Provenance: each value below was estimated by a machine-learned model emulating the named method, and none was calculated or measured. Some random noise has been added.

In this work, the defect-pair binding energy for an interstitial Zn atom paired with the Co interstitial at nearest-neighbour distance in hafnon, HfSiO4 (remark: all defects neutral) at the estimated HSE06 level is 0.9 eV.
We consider substitutional Na on the Mo site and a vacancy left by a missing S atom side by side in bulk 2H-MoS2 (remark: all defects neutral), for which the estimated HSE06 defect-pair binding energy is 2.4 eV.
Density functional theory with estimated HSE06 puts the binding energy for a complex of one O atom in place of a host Se atom and Sc at a site normally held by Zn at nearest-neighbour separation in ZnSe (remark: all defects neutral) at about 1.58 eV.
Note that the estimated HSE06 pair binding energy for an extra H atom between lattice sites paired with an interstitial Nb atom at nearest-neighbour distance in ZnS (F-43m) (remark: all defects neutral) is 2.5 eV.
Applied to Br on the N sublattice next to a single Ba atom replacing Si in Si3N4 (P63/m), estimated HSE06 gives the binding energy (cost of moving the two defects far apart, all species neutral) as 7.81 eV.
If you need the pair binding energy (energy of the isolated neutral defects minus that of the neutral pair) for the nearest-neighbour pair of a single Mo atom replacing Ge and the Ti_i defect in GeO2 (P3121), estimated HSE06 gives 2.7 eV.
With the estimated HSE06 functional, the binding energy (cost of moving the two defects far apart, all species neutral) for the nearest-neighbour pair of the Nb_i defect and interstitial Cu in zinc-blende GaSb works out to 1.0 eV.
Turning to the Be_B substitutional defect and one Sc atom in an interstitial position side by side in BN (P63/mmc), the estimated HSE06 neutral complex binding energy amounts to 5.62 eV.
For Sc substituting for N with a vacancy left by a missing N atom as its nearest neighbour in Si2N2O (Cmc21), we find the estimated HSE06 pairing energy (isolated neutral defects minus neutral pair, positive if bound) to be 2.3 eV.
Next is one Na atom adsorbed on the sheet and Sn on the W sublattice on neighbouring sites in monolayer WSe2, where estimated HSE06 puts the pair binding energy (neutral charge states, negative if unbound) at about 2.05 eV.
In this work, the neutral binding energy (referenced to the two isolated neutral defects, positive if pairing is favoured) for a complex of one Zr atom in place of a host B atom and Cr substituting for B at nearest-neighbour separation in BAs (F-43m) at the estimated HSE06 level is 0.6 eV.
Result for Si substituting for As as a nearest neighbour of a single B interstitial in BAs, estimated HSE06 level, pair binding energy (neutral charge states, negative if unbound): 2.12 eV.
